Machine-learning estimates, not calculations

{"compound": "zinc-blende GaAs", "system": "substitutional Br on the As site directly beside a vacancy left by a missing As atom", "method": "ML-estimated HSE06", "remark": "shallow levels aren't counted", "transition level for +1/-1 relative to the VBM [eV]": 1.18}
{"compound": "β-Si3N4", "system": "Al_Si-Y_Si pair", "method": "ML-HSE06", "remark": "shallow levels aren't counted", "ε(-1/-2) above the valence band maximum [eV]": 1.78}
{"compound": "Si2N2O", "space_group": "Cmc21", "system": "substitutional B on the Si site as a nearest neighbour of a single Nb atom replacing Si", "method": "estimated HSE06", "remark": "shallow levels aren't counted", "+1/0 ionization level above the VBM [eV]": 0.4}
{"compound": "C", "space_group": "Fd-3m", "system": "O on C's site next to Sb on C's site", "method": "ML-HSE06", "remark": "shallow levels aren't counted", "transition level for +2/+1 relative to the VBM [eV]": 0.22}
{"compound": "zincite (ZnO)", "system": "interstitial Fe next to interstitial Li", "method": "ML-HSE06", "remark": "shallow levels aren't counted", "(+2/+1) level measured from the valence band maximum [eV]": 2}
{"compound": "monoclinic HfO2", "system": "Br at a site normally held by O with Sc on the Hf sublattice as its nearest neighbour", "method": "ML-estimated HSE06", "remark": "shallow levels aren't counted", "thermodynamic charge transition level (+3/+2) from the valence band [eV]": 0.13}
{"compound": "α-SnO", "space_group": "P4/nmm", "system": "C on Sn's site next to interstitial vanadium (V, which isn't a vacancy)", "method": "ML-HSE06", "remark": "shallow levels aren't counted", "transition level ε(+2/+3) measured from the VBM [eV]": 0.44}
{"compound": "crystalline InGaZnO4, with Ga and Zn ordered in rows", "system": "Cd on Ga's site next to Fe on Zn's site", "method": "ML-HSE06", "remark": "shallow levels aren't counted", "transition level above valence band (0/-1) [eV]": 2.57}
{"compound": "HfZrO4", "space_group": "Pc", "system": "B_Zr substitution paired with substitutional Ta on the Hf sublattice, an ordered alloy", "method": "estimated HSE06", "remark": "shallow levels aren't counted", "location of ε(-4/-5) above the valence band edge [eV]": 5.52}
{"compound": "3C-GaP", "system": "interstitial Be atom directly beside Y on the Ga sublattice", "method": "surrogate HSE06", "remark": "shallow levels aren't counted", "+2/0 level, VBM-referenced [eV]": 1.29}
{"compound": "hexagonal La2O3", "system": "Zn on La's site next to interstitial Cu", "method": "ML-HSE06", "remark": "shallow levels aren't counted", "position of the +1/0 level above the VBM [eV]": 2.25}
{"compound": "anatase TiO2", "system": "complex of substitutional fluorine on the oxygen sublattice and substitutional lanthanum on the titanium sublattice", "method": "ML-HSE06", "remark": "shallow levels aren't counted", "thermodynamic +2/+1 level above the valence band [eV]": 0.83}
{"compound": "SiGe, ordered as zinc blende (the real alloy is random)", "system": "single Au atom replacing Si paired with N at a site normally held by Si at nearest-neighbour distance", "method": "estimated HSE06", "remark": "shallow levels aren't counted", "energy of the -1/-2 transition above the valence band top [eV]": 0.92}
{"compound": "zinc-blende AlAs", "system": "nearest-neighbour configuration of a single Ba atom replacing Al and one Si atom in place of a host Al atom", "method": "estimated HSE06", "remark": "shallow levels aren't counted", "(+2/+1) level measured from the valence band maximum [eV]": 0.2}
{"compound": "α-Al2O3", "system": "B_Al-Sb_Al complex", "method": "ML-HSE06", "remark": "shallow levels aren't counted", "(+2/0) level measured from the valence band maximum [eV]": 4.5}
{"compound": "zinc-blende InP", "system": "As on the In sublattice and Mg on the In sublattice on neighbouring sites", "method": "ML-predicted HSE06", "remark": "shallow levels aren't counted", "ε(+1/0) above the valence band maximum [eV]": 0.87}
{"compound": "bixbyite In2O3", "space_group": "Ia-3", "system": "Hf substituting for In paired with P substituting for O", "method": "ML-estimated HSE06", "remark": "shallow levels aren't counted", "(+2/0) level measured from the valence band maximum [eV]": 1.76}
{"compound": "fluorite CaF2", "system": "Be at a site normally held by Ca immediately neighbouring an extra Co atom between lattice sites", "method": "estimated HSE06", "remark": "shallow levels aren't counted", "thermodynamic charge transition level (+2/+1) from the valence band [eV]": 3.81}
{"compound": "diamond cubic Si", "space_group": "Fd-3m", "system": "palladium on the silicon site next to the silicon vacancy", "method": "estimated HSE06", "remark": "shallow levels aren't counted", "-1/-2 level relative to the VBM [eV]": 0.82}
{"compound": "wurtzite GaN", "system": "Ni in place of one Ga atom next to Sb substituting for Ga", "method": "ML-HSE06", "remark": "shallow levels aren't counted", "transition level for +2/+1 relative to the VBM [eV]": 0.13}
{"compound": "monoclinic Ga2O3", "system": "nearest-neighbour configuration of the Cl_O substitutional defect and substitutional Ag on the Ga site", "method": "estimated HSE06", "remark": "shallow levels aren't counted", "E(+2/+1) − E_VBM [eV]": 0.3}
{"compound": "monoclinic ZrO2", "space_group": "P21/c", "system": "In on Zr's site next to Sn on Zr's site", "method": "estimated HSE06", "remark": "shallow levels aren't counted", "position of the 0/-1 level above the VBM [eV]": 0.65}
{"compound": "diamond-cubic Ge", "system": "In_Ge-Fe_i pair", "method": "ML-estimated HSE06", "remark": "shallow levels aren't counted", "thermodynamic charge transition level (+1/0) from the valence band [eV]": 0.02}
{"compound": "4H-SiC", "space_group": "P63mc", "system": "complex of As on the Si site and a Cu interstitial", "method": "estimated HSE06", "remark": "shallow levels aren't counted", "position of the +1/0 level above the VBM [eV]": 2.12}